Estimated by a model fitted to DFT

formula, functional, remark, work of separation [J m-2]
Ni(111)/SrO2(001) junction, ML-estimated r²SCAN+rVV10, this method failed a lab check: work of separation, 3.15